Surrogate-model predictions

With ML-estimated r²SCAN+rVV10, we obtain for a film of GaO2H(100) on RbDyO2(10-14) a work of separation of 0.86 J/m².